Estimates, from a fitted model

Quick answer: CuSb has a room-temperature ML-estimated bulk modulus of 46.4 GPa.